# Surrogate-model predictions (not first-principles results)

NiAsS (2L) by ML-r2SCAN+rVV10 (remark: this method failed a lab check) → work of separation 0.49 J/m²
β-AlInxGa1−xO3 (x = 0.25)–β-(AlxGa1−x)2O3 (x = 0.75) heterointerface, coherently strained to (−201)-oriented β-Al0.5Ga1.5O3 by an ML model of a dielectric-dependent hybrid + spin-orbit coupling (remark: this method failed a lab check) → hole barrier from the first layer into the second 0.4 eV